an ML model of a dielectric-dependent hybrid + spin-orbit coupling gives the β-Ga2O3–β-AlGaO3 heterointerface (substrate: β-Al1.25Ga0.75O3(001)) (remark: this method failed a lab check) an electron barrier from the first layer into the second of 1.0 eV. an ML model of a dielectric-dependent hybrid + spin-orbit coupling predicts that the SrZr0.75Sn0.25O3–Ba0.5Sr0.5ZrO3 heterointerface (substrate: LaScO3(001)) (remark: this method failed a lab check) has an electron barrier from the first layer into the second of -0.7 eV. an ML model of a dielectric-dependent hybrid + spin-orbit coupling predicts that the β-(Al0.625Ga0.375)2O3–β-Al1.25In0.5Ga0.25O3 heterointerface (substrate: β-In2O3(−201)) (remark: this method failed a lab check) has an electron barrier from the first layer into the second of -0.2 eV. an ML model of a dielectric-dependent hybrid + spin-orbit coupling predicts that the β-AlGaO3–β-Al0.25In0.5Ga1.25O3 heterointerface (substrate: β-Al1.25In0.25Ga0.5O3(−201)) (remark: this method failed a lab check) has an electron barrier from the first layer into the second of -0.9 eV. an ML model of a dielectric-dependent hybrid + spin-orbit coupling predicts that the β-(In0.125Ga0.875)2O3–β-AlIn0.5Ga0.5O3 heterointerface (substrate: β-Al1.5In0.5O3(001)) (remark: this method failed a lab check) has an electron barrier from the first layer into the second of 0.3 eV. an ML model of a dielectric-dependent hybrid + spin-orbit coupling gives the SrZr0.5Sn0.5O3–BaSnO3 heterointerface (substrate: SrZrO3(001)) (remark: this method failed a lab check) an electron barrier from the first layer into the second of -3.5 eV. an ML model of a dielectric-dependent hybrid + spin-orbit coupling gives the Ba0.5Ca0.5Zr0.75Sn0.25O3–Ba0.5Ca0.5Zr0.25Hf0.75O3 heterointerface (substrate: LaScO3(001)) (remark: this method failed a lab check) an electron barrier from the first layer into the second of -0.1 eV. an ML model of a dielectric-dependent hybrid + spin-orbit coupling gives the La0.5Y0.5Al0.25Sc0.75O3–BaTiO3 heterointerface (substrate: SrHfO3(001)) (remark: this method failed a lab check) an electron barrier from the first layer into the second of -2.8 eV. an ML model of a dielectric-dependent hybrid + spin-orbit coupling predicts that the K0.5Na0.5TaO3–Ba0.5Ca0.5Sn0.75Ti0.25O3 heterointerface (substrate: La0.5Y0.5Al0.25Lu0.75O3(001)) (remark: this method failed a lab check) has an electron barrier from the first layer into the second of 0.8 eV. an ML model of a dielectric-dependent hybrid + spin-orbit coupling gives the β-Al0.5In0.5GaO3–β-(In0.125Ga0.875)2O3 heterointerface (substrate: β-Al0.5In0.25Ga1.25O3(010)) (remark: this method failed a lab check) an electron barrier from the first layer into the second of -0.1 eV. an ML model of a dielectric-dependent hybrid + spin-orbit coupling gives the PbTiO3–AgSbO3 heterointerface (substrate: BaTiO3(001)) (remark: this method failed a lab check) an electron barrier from the first layer into the second of -1.9 eV. an ML model of a dielectric-dependent hybrid + spin-orbit coupling predicts that the LaInO3–YSc0.5Lu0.5O3 heterointerface (substrate: BaSn0.5Ti0.5O3(001)) (remark: this method failed a lab check) has an electron barrier from the first layer into the second of 1.8 eV. an ML model of a dielectric-dependent hybrid + spin-orbit coupling gives the β-Al1.25In0.25Ga0.5O3–β-(Al0.125Ga0.875)2O3 heterointerface (substrate: β-Al0.75Ga1.25O3(001)) (remark: this method failed a lab check) an electron barrier from the first layer into the second of -0.4 eV. an ML model of a dielectric-dependent hybrid + spin-orbit coupling predicts that La0.5Bi0.5ScO3/SrTiO3 on KNbO3(001) (remark: this method failed a lab check) has an electron barrier from the first layer into the second of -1.0 eV. an ML model of a dielectric-dependent hybrid + spin-orbit coupling gives the Ba0.5Sr0.5HfO3–LaScO3 heterointerface (substrate: Ba0.5Ca0.5HfO3(001)) (remark: this method failed a lab check) an electron barrier from the first layer into the second of 0.6 eV. an ML model of a dielectric-dependent hybrid + spin-orbit coupling predicts that the KTa0.25Sb0.75O3–NaSbO3 heterointerface (substrate: KTa0.5Nb0.5O3(001)) (remark: this method failed a lab check) has an electron barrier from the first layer into the second of -0.4 eV. an ML model of a dielectric-dependent hybrid + spin-orbit coupling predicts that the NaTa0.25Sb0.75O3–CaHfO3 heterointerface (substrate: BaTiO3(001)) (remark: this method failed a lab check) has an electron barrier from the first layer into the second of 3.1 eV. an ML model of a dielectric-dependent hybrid + spin-orbit coupling predicts that the BiAlO3–Ba0.5Pb0.5TiO3 heterointerface (substrate: LaScO3(001)) (remark: this method failed a lab check) has an electron barrier from the first layer into the second of 0.1 eV. an ML model of a dielectric-dependent hybrid + spin-orbit coupling gives the AgNbO3–CaHf0.5Ti0.5O3 heterointerface (substrate: LaGaO3(001)) (remark: this method failed a lab check) an electron barrier from the first layer into the second of 1.7 eV. an ML model of a dielectric-dependent hybrid + spin-orbit coupling predicts that NaTaO3/KNbO3 on NaNbO3(001) (remark: this method failed a lab check) has an electron barrier from the first layer into the second of -1.2 eV. an ML model of a dielectric-dependent hybrid + spin-orbit coupling gives the KTa0.25Sb0.75O3–YScO3 heterointerface (substrate: SrHf0.25Ti0.75O3(001)) (remark: this method failed a lab check) an electron barrier from the first layer into the second of 3.9 eV. an ML model of a dielectric-dependent hybrid + spin-orbit coupling predicts that the β-Al0.75In0.5Ga0.75O3–β-AlIn0.5Ga0.5O3 heterointerface (substrate: β-Al1.5Ga0.5O3(−201)) (remark: this method failed a lab check) has an electron barrier from the first layer into the second of 0.1 eV. an ML model of a dielectric-dependent hybrid + spin-orbit coupling gives the Sr0.5Ca0.5HfO3–AgTaO3 heterointerface (substrate: NaTaO3(001)) (remark: this method failed a lab check) an electron barrier from the first layer into the second of -2.3 eV. an ML model of a dielectric-dependent hybrid + spin-orbit coupling predicts that the β-(In0.125Ga0.875)2O3–β-AlIn0.25Ga0.75O3 heterointerface (substrate: β-AlGaO3(001)) (remark: this method failed a lab check) has an electron barrier from the first layer into the second of 0.8 eV. an ML model of a dielectric-dependent hybrid + spin-orbit coupling predicts that the β-AlIn0.25Ga0.75O3–β-Al0.5In0.25Ga1.25O3 heterointerface (substrate: β-Al1.5In0.5O3(001)) (remark: this method failed a lab check) has an electron barrier from the first layer into the second of -0.3 eV. an ML model of a dielectric-dependent hybrid + spin-orbit coupling predicts that the β-(Al0.375Ga0.625)2O3–β-Al1.25In0.25Ga0.5O3 heterointerface (substrate: β-Al1.25In0.5Ga0.25O3(010)) (remark: this method failed a lab check) has an electron barrier from the first layer into the second of 0.0 eV. an ML model of a dielectric-dependent hybrid + spin-orbit coupling gives BiSc0.75In0.25O3/KTaO3 on SrTiO3(001) (remark: this method failed a lab check) an electron barrier from the first layer into the second of -0.8 eV. an ML model of a dielectric-dependent hybrid + spin-orbit coupling predicts that the LaLuO3–LaScO3 heterointerface (substrate: Ba0.5Pb0.5HfO3(001)) (remark: this method failed a lab check) has an electron barrier from the first layer into the second of -0.9 eV. an ML model of a dielectric-dependent hybrid + spin-orbit coupling gives the KNbO3–BaSnO3 heterointerface (substrate: KTa0.75Sb0.25O3(001)) (remark: this method failed a lab check) an electron barrier from the first layer into the second of 0.2 eV. an ML model of a dielectric-dependent hybrid + spin-orbit coupling gives the Ba0.5Pb0.5Hf0.75Ti0.25O3–LaScO3 heterointerface (substrate: SrTiO3(001)) (remark: this method failed a lab check) an electron barrier from the first layer into the second of 2.0 eV. an ML model of a dielectric-dependent hybrid + spin-orbit coupling gives PbHfO3/Ba0.5Ca0.5Sn0.75Ti0.25O3 on PbHf0.25Sn0.75O3(001) (remark: this method failed a lab check) an electron barrier from the first layer into the second of -0.1 eV. an ML model of a dielectric-dependent hybrid + spin-orbit coupling predicts that KNbO3/KNbO3 on KNbO3(001) (remark: this method failed a lab check) has an electron barrier from the first layer into the second of 0.0 eV.